| crystal | space group | system | method | remark | result |
|---|---|---|---|---|---|
| orthorhombic red lead (110)/orthorhombic lanthanum rhodate (110) interface | - | - | ML-r2SCAN+rVV10 | this method failed a lab check | ideal work of separation (W$_{sep}$) 1.40 J m⁻² |
| Mn$_2$AmBeSe$_5$ | P4/mmm | - | ML-r2SCAN+rVV10 | - | plasma frequency ω$_p$ 1.98 eV |
| Al3Mo2PtAu2 | Amm2 | - | ML-GGA-PBEsol | - | bulk elastic modulus 184 GPa |
| RbTiSe2 | R-3m | (10-14) surface | ML-r2SCAN+rVV10 | - | surface energy 0.34 J m⁻² |